Machine-learning estimates for possibly hypothetical materials (not first-principles results)

- amorphous Lu60Ni40 oxynitride with 11% N: ML-r2SCAN with HSE06's shift (remark: a learned potential made the glass; this method failed a lab check) predicted Tauc optical gap 3.63 eV
- amorphous Co61Bi20Cu19 oxide: ML-r2SCAN with HSE06's shift (remark: a learned potential made the glass; this method failed a lab check) predicted Tauc optical gap 3.43 eV